formula	space group	method	result
GaN(11-20) (P63mc)/Te(10-10) (P3121) heterojunction	-	ML-r²SCAN+rVV10 with HSE06 band edges	conduction band offset of GaN with respect to Te 1.2 eV
Pt2As2N	P-3m1	ML-DFT (r2SCAN)	single-crystal elastic constant C13 74 GPa
La2 Li4 O24 Si5 Tl14	P21/c	ML-DFT (r2SCAN)	predicted E_g^dir 2.2 eV
InxGa1−xAs (x = 0.375)/GaP heterojunction (substrate: GaAs(001))	-	ML-HSE06 + SOC	predicted band gap of In0.375Ga0.625As 0.8 eV